Estimated by a model fitted to DFT

[surrogate HSE06] ferroelectric orthorhombic HfO₂, strontium substituting for hafnium paired with tellurium substituting for oxygen (Sr_Hf–Te_O): pair binding energy (Sr_Hf× + Te_O•••• → (Sr_Hf-Te_O)••••, isolated defects minus complex) = 3.19 eV
[ML-HSE06] monoclinic ZrO₂, calcium substituting for zirconium paired with tungsten substituting for zirconium (Ca_Zr–W_Zr): pair binding energy (Ca_Zr× + W_Zr•• → (Ca_Zr-W_Zr)••, isolated defects minus complex) = 0.34 eV
[surrogate HSE06] InGaZnO₄ (#10), scandium substituting for zinc paired with interstitial hydrogen (Sc_Zn–Hᵢ), ordered alloy structure: pair binding energy (Sc_Zn• + Hᵢ• → (Sc_Zn-Hᵢ)••, isolated defects minus complex) = -0.22 eV
[ML-predicted HSE06] 2H-AlN, indium substituting for aluminum paired with sulfur substituting for nitrogen (In_Al–S_N): pair binding energy (In_Al× + S_N× → (In_Al-S_N)×, isolated defects minus complex) = 0.2 eV